None of the values below was calculated or measured; each is a machine-learned estimate of what the named method would yield. Some random noise has been added.

We report the surrogate r2SCAN interfacial dopant segregation energy for a single Zr interstitial at the Si(110) face beneath a layer of YPt2 (remark: an idealized interface) as -2.3 eV.
Property: segregation energy; system: an interstitial Pt atom located at the Si(001)/amorphous La2O3 boundary (remark: an idealized interface; a learned potential made the glass); surrogate r2SCAN value: -0.54 eV.
For reference, the surrogate r2SCAN interface segregation energy (referenced to the dopant inside the semiconductor, negative if the best interface site attracts it) for a single Pd interstitial at the plane of contact between Zr5Ge3 and SiGe(001) (remark: an idealized interface) is -2.23 eV.
Surrogate r2SCAN segregation energy per dopant atom for a substitutional Mg atom at an interface site in the VPd3/SiGe(001) stack (remark: an idealized interface): -2.8 eV.
Based on surrogate r2SCAN, the bulk-to-interface segregation energy for Sn substituting for Si at the buried interface of amorphous Ga0.9Al0.1O1.5-covered Si(001) (remark: an idealized interface; a learned potential made the glass) is estimated at 0.0 eV.
With exchange and correlation described by surrogate r2SCAN, the segregation energy (final minus initial energy as the dopant leaves the semiconductor interior for the best interface site) for one B atom in an interstitial position at the interface of SiGe(001) with an overlayer of TaRu (remark: an idealized interface) is -4.11 eV.
The surrogate r2SCAN value of the interfacial segregation energy (energy at the preferred interface site, taking the semiconductor interior as zero) for substitutional S at the interface of Ge(001) with an overlayer of Yb3Si5 (remark: an idealized interface) is about -2.7 eV.
Turning to an extra Mn atom between lattice sites at an interface site in the Ni2In3 (relaxed from COD 1538148)/Si(001) stack (remark: an idealized interface), the surrogate r2SCAN segregation energy amounts to -1.6 eV.
Checked the surrogate r2SCAN interfacial dopant segregation energy for one Na atom in an interstitial position at the interface between amorphous Al0.7Ca0.3O1.35 and SiGe3(001) (remark: an idealized interface; a learned potential made the glass) and got about -2.41 eV.
Going by surrogate r2SCAN, the minimum segregation energy (interface minus semiconductor interior, at the most favourable site) for substitutional Ga sitting between the Au film and the Si(111) surface (remark: an idealized interface) should be -1.22 eV.
System: the Bi_Si substitutional defect at the Ni5Ga3 (relaxed from COD 1523251)/Si(111) interface (remark: an idealized interface); functional: surrogate r2SCAN; interfacial segregation energy (energy at the preferred interface site, taking the semiconductor interior as zero): -0.5 eV.
